Estimated by a model fitted to DFT

ML-r2SCAN+rVV10 run on Fd-3m NdPt2(111) on C2/c SrAl4O7(100) (remark: this method failed a lab check: work of separation) finished: work of separation (WoS) = 1.8 J m⁻²
ML-r2SCAN+rVV10 run on I4/mcm TiSb2(110) on P-6m2 WC(10-11) finished: work of separation (WoS) = 3.14 J m⁻²
ML-r2SCAN+rVV10 run on TmMg(100) [Pm3̄m]/TbHg(111) [Pm3̄m] stack finished: work of separation (WoS) = 2.25 J m⁻²
ML-r2SCAN+rVV10 run on Ti₂O(011̄1) [P3̄m1]/ZrC(100) [Fm3̄m] stack finished: work of separation (WoS) = 2.69 J m⁻²
ML-r2SCAN+rVV10 run on Be(0001) [P6₃/mmc]/Ca₃SnO(110) [Pm3̄m] stack (remark: this method failed a lab check: work of separation) finished: work of separation (WoS) = 1.25 J m⁻²
ML-r2SCAN+rVV10 run on KMgH₃(100) [Pm3̄m]/Bi₂Al₄O₉(001) [Pbam] stack finished: work of separation (WoS) = 0.45 J m⁻²
ML-r2SCAN+rVV10 run on NbB₂(101̄1) [P6/mmm]/Zn(0001) [P6₃/mmc] stack finished: work of separation (WoS) = 1.79 J m⁻²
ML-r2SCAN+rVV10 run on P63/m Nb3Se4(10-10) on R-3m KTbS2(0001) (remark: this method failed a lab check: work of separation) finished: work of separation (WoS) = 0.37 J m⁻²